Estimates, from a fitted model

Columns: ML-estimated elastic modulus E [gigapascals]; ML-estimated volume per atom [Å^3]; ML-estimated Debye temperature [kelvin]; ML-estimated thermal conductivity k [W m⁻¹ K⁻¹]; ML-estimated enthalpy of formation [eV/atom]
CDy2S: 183, 18.9, 387, 10.5, -1.56
Fe2Si4Mo: 319, 12.5, 669, 9.4, -0.37
Ti0.85Al0.15ZrF6.5 (Pm-3m, cubic): 92, 16.2, 388, 2.84, -3.72
Fe1.9Ge2.1N0.95: 197, 12.5, 421, 7.1, -0.14
Zr0.22Nb0.78: 78, 19.1, 233, 18.6, -0.06
Bi2Si3: 63, 25, 210, 6.0, 0.10
Ti0.65Ta0.0825Nb0.0275V0.24C: 465, 10.2, 821, 20.2, -0.85
Ba0.42Ni4Sn1.79Sb10.21: 109, 23, 254, 12.0, -0.25
ZrBaSe3 (Pnma, orthorhombic): 68, 28, 226, 0.87, -1.90
Zr0.15V0.85C: 443, 9.8, 863, 19.9, -0.58
Fe2B4W: 425, 8.4, 672, 24.4, -0.35
GaMn3O (Pm-3m, cubic): 157, 12.6, 387, 6.5, -0.79
ZrTiWC3: 470, 11.1, 674, 18.1, -0.75
Co15S26: 151, 14.4, 455, 7.1, -0.54
Mg3Sb1.5Bi0.4802Ag0.0098Te0.01: 38.5, 26, 206, 1.23, -0.46
Cr0.7372Fe0.2458Ni2.007Mn0.009 (Fm-3m, cubic): 249, 11.3, 474, 24.7, -0.04